Predictions of a model fitted to DFT for real and hypothetical materials (not simulated directly):

Compound  Symmetry  Case  Method  Remark  Result
a-(SiO2)0.57(La2O3)0.266(TiO2)0.165  -  -  ML-DFT (r2SCAN)  a learned potential made the glass  estimated electronic band gap taking tail states into account 3.61 eV
Al3Sc gate electrode on a-Al2O3  -  -  ML-DFT (r2SCAN)  a learned potential made the glass; this method failed a lab check  EWF 3.69 eV
MgIn2Se2S2  C2  -  ML-r2SCAN+rVV10 and PBEsol+U  -  total (electronic + ionic) dielectric constant 9.1
PdGa2Sn  #11  (1 1 0) slab  ML-DFT (r2SCAN)  -  work function Φ 4.34 eV
SbB2CO6  C2  F on O's site  ML-hybrid DFT (HSE06)  further charges may be stable  transition level ε(+/0) measured from the VBM 2.51 eV
Ra2P2S6  #14  (1 0 0) slab  ML-r2SCAN+rVV10  -  surface energy σ 0.34 J/m²
La2In3Ge  #194  (0001) slab  ML-RPBE  -  DFT (RPBE) adsorption energy for Cl* -2.19 eV
BaScCuSe3  #62  (1 0 1) slab, from the bulk band edges  ML-hybrid DFT (HSE06)  -  valence band maximum below the vacuum level 5.51 eV
Sn2Bi2S5 in bilayer form  -  -  ML-r2SCAN+rVV10  this method failed a lab check  work of adhesion 0.293 J/m²
Ga6MoO12  #1  (0 0 1) slab  ML-DFT (r2SCAN)  -  surface energy σ 0.92 J/m²
Rb3Li2Pr5O10  Pm-3  -  ML-hybrid DFT (HSE06)  -  ε_inf 3.53
ML MoSi2N4 supported on V (100)  -  -  ML-r2SCAN+rVV10  -  work of adhesion W_adh for rigid separation 1.22 J/m²